Rough figures, taken from calculations and perturbed at random.

Modelling the B<sub>Be</sub>–v<sub>Be</sub> complex in wurtzite beryllium oxide (remark: some electrons of B_Be–v_Be(-5) may be the host's own; B_Be–v_Be(-5) may not be converged) with approximate HSE06 hybrid DFT, one finds that the metastable (4-/5-) transition level below the conduction band is 0.6 eV.
This section concerns the C<sub>O</sub>–Ti<sub>Zr</sub> complex in monoclinic zirconia (P2<sub>1</sub>/c, No. 14), whose metastable (-/2-) double acceptor level below the conduction band in approximate HSE06 hybrid DFT is about 2.2 eV.
Evaluating the metastable (3+/2+) triple donor level below the conduction band for N on O's site next to a vacancy of Y in cubic Y2O3 (Ia-3) with approximate HSE06 hybrid DFT gives 5.0 eV.
The predicted metastable (2+/+) double donor level below the conduction band for Mg on Al's site next to a vacancy of Al in rhombohedral LaAlO3 (R-3c) (remark: the host may rearrange around Mg_Al–v_Al(+2)), using approximate HSE06 hybrid DFT, is 4.6 eV.
Entry for the B<sub>Si</sub>–Sn<sub>Si</sub> complex in α-quartz silica (P3<sub>2</sub>21, No. 154): approximate HSE06 hybrid DFT metastable (-/2-) double acceptor level below the conduction band = about 0.47 eV.
The table lists the approximate HSE06 hybrid DFT metastable (7+/6+) transition level below the conduction band for the N<sub>O</sub> defect in ordered Hf<sub>0.5</sub>Zr<sub>0.5</sub>O<sub>2</sub> (Pc, No. 7, ordered alloy structure) (remark: the host may rearrange around N_O(+7); N_O(+7) may not be converged) as about 4.49 eV.
As for the Al<sub>Ga</sub>–v<sub>In</sub> complex in InGaZnO<sub>4</sub> (IGZO) (P2/m, No. 10, ordered alloy structure) (remark: the host may rearrange around Al_Ga–v_In(0); Al_Ga–v_In can rearrange into a lower defect), the metastable (0/-) acceptor level below the conduction band with approximate HSE06 hybrid DFT comes out at 1.28 eV.
According to approximate HSE06 hybrid DFT, the metastable (0/-) acceptor level below the conduction band for Be on Al's site next to a vacancy of Al in zinc-blende AlAs (F-43m) (remark: the host may rearrange around Be_Al–v_Al(0); Be_Al–v_Al can rearrange into a lower defect) equals about 0.99 eV.
Entry for the Cl<sub>Te</sub>–In<sub>Cd</sub> complex in CdTe (cadmium telluride): approximate HSE06 hybrid DFT metastable (+/0) donor level below the conduction band = about 0.25 eV.
In this work, the metastable (+/0) donor level below the conduction band for Ge on Al's site next to Ge on Al's site in wurtzite AlN (P63mc) at the approximate HSE06 hybrid DFT level is about 2.01 eV.
